Rough figures, taken from calculations and perturbed at random

4H-silicon carbide, carbon vacancy paired with a magnesium dopant on a silicon site
functional: approximate HSE06
(−/0) defect level below the bottom of the conduction band: 1.13 eV